Compound; Space group; Method; Electron effective mass [m₀]
NaRbSe3; Cmc2_1; ML-r²SCAN+rVV10; 0.49
Gd3InO6; R-3; ML-r²SCAN+rVV10; 0.49
Li5YO4; Pbca; ML-r2SCAN; 0.71
SrCaU2O8; P2/m; ML-r2SCAN; 6.4
Br3H9N9; P-1; ML-r²SCAN+rVV10; 3.0
BaO9Pr2V2; Cmc2_1; ML-r2SCAN; 5.2
CaO8P2V2; C2/c; ML-r²SCAN+U; 0.83
CuH3Na; P2_1/c; ML-r2SCAN; 0.50